Estimates, from a fitted model

# ML-estimated formation enthalpy [eV per atom]; ML-estimated room-temperature thermal conductivity [W/(m K)]; ML-estimated bulk modulus [GPa]
Li3Ir2 | -0.19, 51, 110
SbAg2 | 0.01, 25.3, 73
Er4Zr3S12 | -2.08, 1.20, 80
CoH2I2O7 | -0.70, 1.15, 33
Cs5CrAg21S16 | -0.45, 0.292, 38
YAl9S3 | -0.61, 25.1, 71
Ca6Gd2Ti4O17 [No. 194] | -3.50, 1.94, 140
BiO0.05Se0.95Cl | -0.68, 0.77, 31